These calculated values have been blurred a little, so none is exact.

If you need the conduction band offset ΔEc (positive if lower in WSeS) for a PtSeTe/WSeS heterobilayer, approximate r2SCAN+rVV10 with HSE06 band edges gives 0.0 eV.
The value we adopt for the approximate r2SCAN+rVV10 with HSE06 band edges conduction band offset ΔEc (positive if lower in WSSe) of a WSeTe/WSSe heterobilayer is -0.3 eV.
The approximate r2SCAN+rVV10 with HSE06 band edges prediction for the conduction band offset ΔEc (positive if lower in Bi₂Te₂S) of a MgCl₂/Bi₂Te₂S heterobilayer is 2.74 eV.
In this work, the conduction band offset ΔEc (positive if lower in TeO₂) for a WSSe/TeO₂ heterobilayer at the approximate r2SCAN+rVV10 with HSE06 band edges level is about -0.30 eV.
Our approximate r2SCAN+rVV10 with HSE06 band edges estimate of the conduction band offset ΔEc (positive if lower in ZrS₃) for a MgAl₂S₄/ZrS₃ heterobilayer is about 1.80 eV.
This section concerns WSeTe on MoSeTe, whose conduction band offset ΔEc (positive if lower in MoSeTe) in approximate r2SCAN+rVV10 with HSE06 band edges is about 0.29 eV.
